Machine-learning estimates for known or invented materials:

(113)-oriented Sm5Fe12Ni3Pt4C3 surface (P21/m)
functional: an ML model of the study of adsorption in HSE06+D4 (starting from r²SCAN's structures)
oxygen adsorption energy E_ads at the HSE06-D4 level: -1.9 eV

(310)-oriented Sc2GeS5 surface (Cmmm)
functional: ML-r²SCAN+rVV10
IP: 6.3 eV

interface of AlGaP (Al content 56.25%) with aluminum phosphide, pseudomorphic on AlAs0.6875P0.3125(001)
functional: ML-HSE06 + SOC
remark: this method failed a lab check
band offset VBM(first layer) − VBM(second layer): 0.3 eV

TlMgUBr6 (P-31c)
functional: ML-r²SCAN+U+rVV10
effective mass of holes: 24 m_e

bilayer CuCN2H3
functional: ML-r²SCAN+rVV10
remark: this method failed a lab check
work of adhesion (Wad): 0.35 J m⁻²

CaBi3Zn (Pnma)
functional: ML-r²SCAN
plasma frequency: 3.6 eV

Sc2TiSe3 (Immm)
functional: ML-PBEsol
electron-phonon resistivity at 300 K: 67 micro-ohm cm

Mg2RuPt9 (P4/mmm)
functional: ML-r²SCAN
predicted Eg: 0.0 eV

(1-10)-oriented Ta3Cr3Ga2Si9As surface (P-1)
functional: ML-r²SCAN
surface energy per unit area: 1.6 J m⁻²

a-Ta0.8La0.2O2.3 in contact with germanium
functional: ML-r²SCAN with hybrid band edges
remark: a learned potential made the glass; this method failed a lab check
band offset CBM(insulator) − CBM(semiconductor): 1.9 eV

Al0.47La0.4Si0.07Ti0.06O1.565 glass
functional: ML-r²SCAN
remark: a learned potential made the glass
predicted energy gap including band tails: 3.8 eV

IrTe2 on InAs(001)
functional: ML-r²SCAN
interface energy E_int: 0.7 J m⁻²

Hf8GeSi7 (P-1)
functional: ML-r²SCAN
enthalpy of formation: -0.8 eV per atom

Ga7AlP8 (F-43m), P vacancy (V_P)
functional: ML-DD-RSH-CAM
remark: further charges may be stable
acceptor level (0/−1) above Ev: 1.4 eV

cubic carbon(100)/orthorhombic calcium orthogermanate (010) interface
functional: ML-r²SCAN+rVV10 with HSE06 band edges
band offset VBM(film) − VBM(substrate): 2.1 eV

(0001)-oriented MgZrN2 surface (R-3m)
functional: ML-RPBE
C adsorption energy (RPBE): 3.9 eV

VSn2 in contact with zinc oxide (0001)
functional: ML-r²SCAN
interface energy E_int: 0.0 J m⁻²

Sr7AgPd24O32 (Im-3)
functional: ML-r²SCAN+U
enthalpy of formation: -1.3 eV per atom

Ca6HoZn5Ga (Cmmm)
functional: ML-r²SCAN
compression modulus: 38 GPa

Na6NCl3 (Ibca), Na vacancy (V_Na)
functional: ML-HSE06
remark: further charges may be stable
acceptor level (0/−1) above Ev: 1.2 eV

ScPdAs (F-43m), diffusion of interstitial Sc, path: the easiest
functional: ML-r²SCAN on a learned potential's paths
activation barrier for hopping: 1.7 eV

K3BiSe3 (P213)
functional: ML-r²SCAN+rVV10
conduction-band effective mass: 3 m_e

MgIn2Se4 (P3m1)
functional: ML-r²SCAN+rVV10
enthalpy of formation: -0.9 eV per atom

HfNbC2 (I4mm)
functional: ML-r²SCAN
plasma frequency: 5.7 eV

In7AlAs8 (P-42m), (001) surface, from the bulk band edges
functional: ML-HSE06
IP: 5.0 eV

GdTa3O9 (P21/m), Gd and Ta on each other's sites, charge: 0
functional: ML-r²SCAN
total energy change on exchanging the positions of two nearby atoms: 3.4 eV

hexagonal lithium nitride (10-10) with a tetragonal HfSiS(001) overlayer
functional: ML-r²SCAN+rVV10 with HSE06 band edges
remark: this method failed a lab check
n-type Schottky barrier: 1.5 eV

Al0.83Hf0.11Ge0.06O1.585 glass
functional: ML-r²SCAN+rVV10
remark: a learned potential made the glass
Young modulus: 158 GPa

Al0.76Sc0.13Ta0.11O1.61 glass
functional: ML-r²SCAN
remark: a learned potential made the glass
ΔE_form: -3.2 eV per atom

PrAl2Au2 (P-3m1)
functional: ML-r²SCAN
compression modulus: 99 GPa

(011)-oriented BiCuMgS3 surface (P21/m), from the bulk band edges
functional: ML-r²SCAN
IP: 4.5 eV

K4RbSr3AgSb4 (P2)
functional: ML-r²SCAN+rVV10
conduction-band effective mass: 0.3 m_e